Properties predicted by machine learning for possibly hypothetical materials (not calculations).

Calculations on cubic Ba1 S5 Sr1 Y2 in F-43m, cubic with ML-r2SCAN+rVV10 yield a direction-averaged coefficient of linear thermal expansion (CLTE) at 300 K of 9.5 ppm/°C.
Calculations on non-crystalline Zn0.37In0.3Al0.23Ga0.1O1.315 with ML-r2SCAN+rVV10 (remark: a learned potential made the glass) yield a Young's modulus (Y) of 106 GPa.
With ML-r2SCAN+D3, we obtain for non-crystalline Si0.07Sb0.05Te0.88 (remark: a learned potential made the glass) a formation energy E_f of 0.09 eV atom⁻¹.
Calculations on a (1 0 -2)-oriented monoclinic Ag2 Al2 Ga4 Li3 O12 Pd1 surface in C2/m, monoclinic with ML-DFT-r2SCAN yield a surface energy γ of 1.11 J/m2.
Calculations on a (0 1 0)-oriented monoclinic C7H13NO4 surface in Pc, monoclinic (from the bulk band edges) with ML-DFT-HSE06 yield an IP of 6.97 eV.
Calculations on a film of Mo (110) on WO3 (001) with ML-r2SCAN+rVV10 with HSE06 band edges yield an n-type Schottky barrier height of 0.07 eV.
With ML-r2SCAN+rVV10, we obtain for a neutral Al vacancy in Cu2ZnAlS4 in I-42m (Al-rich) a formation enthalpy of 5.43 eV.
Calculations on orthorhombic Hg2 O4 Ti1 in Pnma, orthorhombic (evaluated at temperature T = 300 K) with ML-DFT-r2SCAN yield an isotopically pure lattice thermal conductivity of 1.48 W/(m·K).